Estimates, from a fitted model

For each compound: ML-estimated coefficient of thermal conductivity [W/(cm K)]; ML-estimated Debye temperature [K]; ML-estimated melting point T_m [K]; ML-estimated enthalpy of formation [eV/atom]
LiY0.85Lu0.15F4, 0.0467 413 1104 -4.06
PdTa$_{2}$O$_{6}$, 0.070 426 1983 -2.54
In$_{4}$Sc$_{2}$Sr$_{2}$O$_{11}$, 0.0296 444 2122 -2.72
Mg2NbAg3S6, 0.00490 236 1220 -0.89
Bi2Te1.49Se1.51, 0.0105 172 915 -0.22
Ag$_{9}$S$_{5}$Tl, 0.00219 150 992 -0.14
NiSbPt, 0.214 252 1367 -0.35
Mn$_{1.13}$As$_{0.02}$N$_{0.98}$, 0.167 576 1568 -0.40
Pr3Rh5O12, 0.051 430 1915 -2.07
Ca6SeS5, 0.083 409 2492 -2.45
CuBiSeCl2, 0.0082 192 796 -0.69
ZnSi0.01GeP1.99, 0.281 431 1322 -0.28
Sc0.3Yb1.7Si2O7, 0.0400 508 2143 -3.50
Sm₂SnS₅, 0.0141 297 1678 -1.67
RuW2S6, 0.191 245 1339 -0.62
MgRhBi, 0.150 225 1186 -0.38
Ca$_{0.96}$Mg$_{0.04}$O$_{3}$Sn, 0.0428 551 2245 -2.61
TiSe$_{3}$, 0.0208 233 1248 -1.01
In$_{0.94}$Bi$_{0.06}$, 0.243 116 391 -0.04
BaSiAg$_{2}$Te$_{4}$, 0.0052 149 1097 -0.63
CuCr$_{0.77}$Sn$_{1.23}$S$_{4}$, 0.0122 295 1156 -0.62
Cu$_{4}$N$_{6}$O$_{19}$, 0.0259 260 505 -0.37
BaGa2SnS6, 0.0091 251 1281 -1.16
CoPSe$_{3}$, 0.052 197 1003 -0.31